At the ML-DFT (r2SCAN) level, FeIrPt8Rh [C2/m, monoclinic] shows a bulk modulus of 266 GPa. According to ML-r2SCAN+U, Pb2CoTeO6 [P-1, triclinic] has a hole mass of 3.5 m_e. At the ML-DFT (r2SCAN) level, HfAl8C7 [R3m, rhombohedral] shows an estimated band gap of 0.19 eV. According to ML-DFT (r2SCAN), LiIn3AlSnSb3 [P1, triclinic] has a bulk modulus of 41.9 GPa. At the ML-vdW-DF3-opt2 level, La2Zn2Cl [R-3m] shows a formation energy of -0.97 eV/atom. At the ML-r2SCAN+rVV10 level, AgCuS(001) [Cmcm]/ZnSnAs2(100) [I-42d] (remark: this method failed a lab check) shows a work of separation of 1.02 J/m². According to ML-DFT (r2SCAN), Ag2O3 (silver sesquioxide) [Fdd2, orthorhombic] has a shear modulus of 41.1 GPa. According to ML-r2SCAN+rVV10, Li3PO4 (lithium orthophosphate) [I-42m, tetragonal] has a static dielectric constant of 5.57. According to ML-DFT (r2SCAN), the (102) face of HoCd2NbO6 [P2_1, monoclinic] has a surface energy of 1.18 J/m2. At the ML-HSE06 with spin–orbit coupling level, the Al0.0625Ga0.9375As0.1875Sb0.8125/In0.5625Al0.125Ga0.3125As0.5Sb0.5 heterojunction, coherently strained to (001)-oriented GaAs (remark: this method failed a lab check) shows a hole barrier from the first layer into the second of 0.18 eV. According to ML-r2SCAN+U, Fe(SeO4)F [P-1, triclinic] (at T = 300 K) has an isotopically pure lattice thermal conductivity of 3.7 W/(m K). At the ML-DFT (r2SCAN) level, silver dissolved at low concentration in Sn (elemental tin) [I4_1/amd, tetragonal] shows a heat of solution from its element of 0.42 eV.